Estimated by a model fitted to DFT

According to ML-r²SCAN+rVV10, the LaTaO4(100)/YScO3(001) interface has a work of separation of 1.76 J/m².
According to ML-r²SCAN+rVV10, the MnGa(001)/BaGeO3(001) interface (remark: this method failed a lab check: work of separation) has a work of separation of 0.86 J/m².
According to ML-r²SCAN+rVV10, the Nb3Sn(100)/Ag2BaS2(0001) interface (remark: this method failed a lab check: work of separation) has a work of separation of 2.07 J/m².
According to ML-r²SCAN+rVV10, the ScGe(001)/YbIn(100) interface has a work of separation of 1.89 J/m².
At the ML-r²SCAN+rVV10 level, the AlSb(100)/LiF(100) interface shows a work of separation of 0.37 J/m².
At the ML-r²SCAN+rVV10 level, the Ti5Al2C3(0001)/BiCuS2(001) interface (remark: this method failed a lab check: work of separation) shows a work of separation of 3.47 J/m².
According to ML-r²SCAN+rVV10, the interface between Mo(110) and SiC(11−20) (4H type) (remark: this method failed its lab check) has a work of separation of 4.11 J/m².
At the ML-r²SCAN+rVV10 level, P4/mmm NbIr(101) on I41md TaP(001) shows a work of separation of 4.85 J/m².
According to ML-r²SCAN+rVV10, the RbErS2(10-14)/SrAgP(0001) interface has a work of separation of 0.89 J/m².
At the ML-r²SCAN+rVV10 level, Fm-3m Al(111) on P-3m1 TiSe2(0001) shows a work of separation of 0.78 J/m².
At the ML-r²SCAN+rVV10 level, the SnS(100)/SrS(100) interface shows a work of separation of 0.38 J/m².
At the ML-r²SCAN+rVV10 level, the Li(111)/MgBe2N2(0001) interface (remark: this method failed a lab check: work of separation) shows a work of separation of 0.53 J/m².
According to ML-r²SCAN+rVV10, the ScPt3(110)/Yb(111) interface has a work of separation of 4.07 J/m².
According to ML-r²SCAN+rVV10, the SrSnO3(010)/TiCoSb(100) interface has a work of separation of 2.46 J/m².
According to ML-r²SCAN+rVV10, Pnma BiCuS2(001) on R-3m RbLuS2(10-14) has a work of separation of 0.45 J/m².
At the ML-r²SCAN+rVV10 level, P41212 SiO2(001) on F-43m NdPdBi(110) shows a work of separation of 1.78 J/m².
At the ML-r²SCAN+rVV10 level, Fe(110) on MgAl2O4(001) (spinel structure) (remark: this method failed a lab check: a work of adhesion's change between two substrates) shows a work of separation of 1.08 J/m².
At the ML-r²SCAN+rVV10 level, the TiSb2(110)/Cu2GeTe3(121) interface shows a work of separation of 1.07 J/m².
At the ML-r²SCAN+rVV10 level, the TiRu(110)/Mo2N(001) interface shows a work of separation of 4.18 J/m².
At the ML-r²SCAN+rVV10 level, the Ti3AlN(100)/YZn(100) interface shows a work of separation of 2.66 J/m².
At the ML-r²SCAN+rVV10 level, the Hf2Te(001)/PtSe2(0001) interface shows a work of separation of 0.77 J/m².
At the ML-r²SCAN+rVV10 level, the Al(110)/ZrW2(100) interface shows a work of separation of 4.53 J/m².
At the ML-r²SCAN+rVV10 level, Pm-3m TmTl(100) on Pbcn BiVO4(010) (remark: this method failed a lab check: work of separation) shows a work of separation of 3.29 J/m².
At the ML-r²SCAN+rVV10 level, the interface between Ga(010) and Nb-ended aluminium diboride-structured NbB2(0001) (remark: this method has passed no lab check, and failed one on pairs that react) shows a work of separation of 3.87 J/m².
According to ML-r²SCAN+rVV10, the Pb(110)/SiTe2(10-10) interface has a work of separation of 0.45 J/m².
At the ML-r²SCAN+rVV10 level, Pm-3m HoMg(100) on Pm-3m TmIn3(110) shows a work of separation of 2.28 J/m².
At the ML-r²SCAN+rVV10 level, the Ta3B2(111)/CdGeAs2(110) interface (remark: this method failed a lab check: work of separation) shows a work of separation of 2.88 J/m².
According to ML-r²SCAN+rVV10, the Pb(110)/In2O3(110) interface (remark: this method failed a lab check: work of separation) has a work of separation of 1.27 J/m².
According to ML-r²SCAN+rVV10, the ZrRh3(110)/AgCd2GaS4(100) interface (remark: this method failed a lab check: work of separation) has a work of separation of 2.26 J/m².
According to ML-r²SCAN+rVV10, the CoPt(100)/LaRh(001) interface has a work of separation of 3.63 J/m².
At the ML-r²SCAN+rVV10 level, the Hf3Si2(110)/Pd(111) interface shows a work of separation of 5.42 J/m².
According to ML-r²SCAN+rVV10, the Li3PO4(100)/Ag2SO4(001) interface has a work of separation of 1.01 J/m².